Surrogate-model predictions

We ran ML-r2SCAN on Rb2NaLiBe2H8 in P21/m and found that its volume is 13.0 Å³ per atom.
When IrZnYCa in F-43m is calculated with ML-r2SCAN, the reflectance (550 nm) is 41.3 %.
We ran ML-r2SCAN on GaCu5Si2 in Pbam and found that its lowest plasmon is 17.5 eV.
When TiNi5Be4 in P4/mmm is calculated with ML-r2SCAN, the size of the spin polarisation at Fermi level is 3.0 %.